# Learned estimates of DFT results for known or invented materials (not first-principles results)

Sr6Y3Lu2CrO15 (C2) by ML-r²SCAN+U => electron band mass 3.8 m₀
CaIrVO6 (C2/c) by ML-r2SCAN => electron band mass 7.5 m₀
Ba2Te4As2Se (C2) by ML-r²SCAN+rVV10 => electron band mass 0.266 m₀
KYCdBr6 (P-1) by ML-r²SCAN+rVV10 => electron band mass 0.78 m₀
K2NaLiS2 (Ibam) by ML-r²SCAN+rVV10 => electron band mass 0.35 m₀
K3Rb6V9Br15O11F4 (I4mm) by ML-r²SCAN+U => electron band mass 12.2 m₀
Fr3Ca2H7 (I4/mmm) by ML-r2SCAN => electron band mass 0.59 m₀
CaScCu3Te3S (Cmmm) by ML-r2SCAN => electron band mass 0.73 m₀